Properties predicted by machine learning for real and hypothetical materials.

| Crystal | Space group | Case | Theory | Remark | Result |
|---|---|---|---|---|---|
| I4/mcm Mo5Si3(110) on P4mm BaTiO3(100) | - | - | ML-r²SCAN+rVV10 with HSE06 band edges | this method failed a lab check | n-type Schottky barrier 0.20 eV |
| tetragonal MnNi2Pt3 (212) | No. 123 | - | ML-RPBE | - | OH adsorption energy using the revised PBE functional of Hammer, Hansen and Nørskov 0.00 eV |
| ScHf3Ni4 | Pm | - | ML-r2SCAN meta-GGA | - | incompressibility 142 GPa |
| monoclinic Ba2Sr3HfTe2S5 | No. 15 | - | ML-r²SCAN+rVV10 | - | effective hole mass 0.79 m_0 |
| Pd(111) on SiC(11−20) (4H structure) | - | - | ML-r²SCAN+rVV10 with HSE06 band edges | - | n-type Schottky barrier 1.77 eV |
| GeV4Se8 | R3m | (11-20) surface | ML-r2SCAN meta-GGA | - | work function 5.12 eV |
| orthorhombic CaNi4Ga | No. 65 | calcium vacancy hopping, path: the easiest | ML-r²SCAN on a learned potential's paths | - | migration barrier E_m 1.16 eV |
| rhombohedral AlSn3C3N (11-20) | No. 160 | - | ML-r2SCAN meta-GGA | - | ionization potential 5.01 eV |
| Pt3Cr deposited on a-HfO2 | - | - | ML-r2SCAN meta-GGA | a learned potential made the glass | work of separation with slabs frozen at the interface geometry 2.08 J m⁻² |
| orthorhombic Ca5Al2S4 | No. 64 | neutral vacancy on the sulfur sublattice (V_S), S-rich | ML-r2SCAN meta-GGA | - | formation energy E_f 5.03 eV |
| orthorhombic ZrIrW (120) | No. 38 | - | ML-RPBE | - | DFT (RPBE) adsorption energy for O* -2.41 eV |
| BaZr0.5Sn0.5O3/Ba0.5Pb0.5SnO3 interface grown on Sr0.5Pb0.5SnO3(001) | - | - | an ML model of a dielectric-dependent hybrid with spin–orbit coupling | this method failed a lab check | ΔE_c (Ba0.5Pb0.5SnO3 relative to BaZr0.5Sn0.5O3) -3.18 eV |
| La4Gd3Si2Ge6 | P3m1 | - | ML-r²SCAN+rVV10 | - | formation energy per atom -0.91 eV/atom |
| tetragonal Ba3Pb2O7 | No. 136 | - | an ML model of an optimally tuned hybrid | - | predicted bandgap energy 1.92 eV |
| triclinic Cs2SnTe3 | No. 2 | - | ML-HSE06 hybrid DFT | - | predicted bandgap energy 1.90 eV |
| WCu2Se4 bilayer | - | - | ML-r²SCAN+rVV10 | this method failed a lab check | work of separation W_sep 0.311 J m⁻² |